All results below come from a machine-learned surrogate that estimates what the named method would give; none is a calculation or measurement. Some random noise has been added.

Estimated r2SCAN meta-GGA puts the relaxed interfacial work of separation for Be(0001) in contact with rhombohedral MoB2-structured MoB2(10-14) across an interface containing a sheet density of 8.6e14 oxygen atoms per cm² (remark: not checked against measurements) at 0.7 J/m².
The estimated r2SCAN meta-GGA prediction for the work of separation of W(110) on molybdenum disilicide-structured WSi2(110) with nitrogen at 0.95 monolayer coverage trapped beneath the film (remark: not checked against measurements) is 1.84 J/m².
In estimated r²SCAN+rVV10, the relaxed work of separation (impurity left on the energetically preferred surface) associated with the NiAl(110)-on-rock salt-structured VC(001) interface carrying 0.57 ML of nitrogen (remark: this method has passed no lab check, and failed one on pairs that react) is about 1.6 J/m².
Based on estimated r2SCAN meta-GGA, the relaxed work of separation (cost per unit area of detaching the film, with the impurity on the more favourable face) for a film of Ir(111) on spinel-structured ZnAl2O4(001) with fluorine at 3.1 atoms per nm² at the interface (remark: not checked against measurements) is estimated at about 0.4 J/m².
The predicted film-substrate work of separation (including relaxation, with the impurity remaining on the surface where it is more stable) for an overlayer of Al(001) on rock salt-structured LiF(001) with a sheet density of 4.2e14 zirconium atoms per cm² at the buried interface (remark: this method failed a lab check: a work of adhesion's change between two substrates), using estimated r²SCAN+rVV10, is 0.69 J/m².
Checked the estimated r2SCAN meta-GGA relaxed separation work (lower of the values for leaving the impurity on the film or on the substrate) for Ta-terminated TaN(0001) (ε-TaN type) coated with Ni(001), with nitrogen at 12.9 atoms per nm² at the boundary (remark: not checked against measurements) and got about 1.92 J/m².
As for the Ag(001)/rutile-structured MgF2(110) interface with a sheet density of 3.0e14 oxygen atoms per cm² (remark: this method failed a lab check: a work of adhesion's change between two substrates), the relaxed film-substrate work of separation with estimated r²SCAN+rVV10 comes out at 0.9 J/m².
We report the estimated r2SCAN meta-GGA work of separation (relaxed, with the impurity staying on whichever surface gives the lower energy) for Ru(0001) in contact with CuAl2-structured Ni2B(101) across an interface containing sulfur at a dose of 7.9e14 cm^-2 (remark: not checked against measurements) as about 1.10 J/m².
